However they are worded, all statements below give machine-learned estimates of the named method's results, not calculations or measurements. Some random noise has been added.

ML-DFT-r2SCAN puts the dopant segregation energy (positive if the dopant prefers the semiconductor interior to every interface site) for interstitial vanadium placed at the AuAl2-on-Si (001) interface (remark: an idealized interface) at -2.0 eV.
When arsenic on the Si sublattice at the Si (001) face beneath a layer of Ba0.8La0.2O1.1 (remark: an idealized interface; a learned potential made the glass) is treated with ML-DFT-r2SCAN, the segregation energy (dopant energy at the best interface site minus that inside the semiconductor) is -0.7 eV.
If you need the interface segregation energy (referenced to the dopant inside the semiconductor, negative if the best interface site attracts it) for one cobalt atom in an interstitial position sitting between the ScGe film and the Si (001) surface (remark: an idealized interface), ML-DFT-r2SCAN gives about -1.9 eV.
The ML-DFT-r2SCAN number for the interfacial segregation energy of the aluminum-on-Si substitution at the interface of Si (110) with an overlayer of TiIr (remark: an idealized interface) is -1.82 eV.
ML-DFT-r2SCAN minimum segregation energy (interface minus semiconductor interior, at the most favourable site) for an extra oxygen atom between lattice sites at the Re/Si (111) interface (remark: an idealized interface): -0.1 eV.
The predicted segregation energy (best interface site versus semiconductor bulk, negative values favour pile-up) for an interface between Al2Ti2O7 and Si (001) containing the Cl_i defect (remark: an idealized interface; a learned potential made the glass), using ML-DFT-r2SCAN, is -4.7 eV.
For the Rh2Ge/Ge (111) interface with interstitial chlorine (remark: an idealized interface), ML-DFT-r2SCAN gives the segregation energy (negative when the best interface site is more stable than a site inside the semiconductor) as -2.2 eV.
